Surrogate-model predictions

Calculations on Fd-3m ScNi2(110) on P63/mmc VP(10-10) with ML-predicted r2SCAN+rVV10 yield a work of separation per unit area of 3.5 J/m^2.

With ML-predicted r2SCAN+rVV10, we obtain for I4/mmm In(001) on R-3m BaSiF6(11-20) (remark: this method failed a lab check: work of separation) a work of separation per unit area of 0.2 J/m^2.

Calculations on a V$_{2}$C(010)/TeO$_{3}$(10$\bar{1}$1) stack with ML-predicted r2SCAN+rVV10 (remark: this method failed a lab check: work of separation) yield a work of separation per unit area of 5.8 J/m^2.

With ML-predicted r2SCAN+rVV10, we obtain for a Co$_{2}$Si(101)/Ru(10$\bar{1}$0) stack a work of separation per unit area of 5.4 J/m^2.

With ML-predicted r2SCAN+rVV10, we obtain for Ga(010) on W-ended WC(0001) (tungsten carbide structure) (remark: this method has passed no lab check, and failed one on pairs that react) an interface separation energy of 3.6 J/m^2.

Calculations on a NbSi$_{2}$(10$\bar{1}$0)/BaCl$_{2}$(100) stack with ML-predicted r2SCAN+rVV10 (remark: this method failed a lab check: work of separation) yield a work of separation per unit area of 0.8 J/m^2.

With ML-predicted r2SCAN+rVV10, we obtain for a SrMg$_{2}$Bi$_{2}$(0001)/NaBiO$_{3}$(0001) stack a work of separation per unit area of 1.9 J/m^2.

Calculations on Fm-3m TaN(100) on I4/mcm Ta2Si(101) with ML-predicted r2SCAN+rVV10 yield a work of separation per unit area of 3.5 J/m^2.

Calculations on a CoPt(001)/RbDyO$_{2}$(10$\bar{1}$1) stack with ML-predicted r2SCAN+rVV10 (remark: this method failed a lab check: work of separation) yield a work of separation per unit area of 0.6 J/m^2.

Calculations on a Ga(010)/Si-ended A15-type Mo$_{3}$Si(110) stack with ML-predicted r2SCAN+rVV10 (remark: this method has passed no lab check, and failed one on pairs that react) yield an interface separation energy of 2 J/m^2.

Calculations on a Zr$_{5}$Al$_{3}$C(10$\bar{1}$0)/InGaO$_{3}$(0001) stack with ML-predicted r2SCAN+rVV10 (remark: this method failed a lab check: work of separation) yield a work of separation per unit area of 3.1 J/m^2.

With ML-predicted r2SCAN+rVV10, we obtain for an Ir$_{2}$Si(001)/TaP(001) stack a work of separation per unit area of 5 J/m^2.

With ML-predicted r2SCAN+rVV10, we obtain for a Sr$_{2}$TiO$_{4}$(001)/NaLuS$_{2}$(10$\bar{1}$4) stack a work of separation per unit area of 1.5 J/m^2.

Calculations on Pm-3m Cu3Au(100) on Pmmm KAuO2(010) with ML-predicted r2SCAN+rVV10 (remark: this method failed a lab check: work of separation) yield a work of separation per unit area of 0.3 J/m^2.

Calculations on P6/mmm NdGa2(0001) on Pmmn Cu3Sn(100) with ML-predicted r2SCAN+rVV10 yield a work of separation per unit area of 2.4 J/m^2.

Calculations on a NbPd$_{3}$(001)/PtSn$_{2}$(111) stack with ML-predicted r2SCAN+rVV10 yield a work of separation per unit area of 2.6 J/m^2.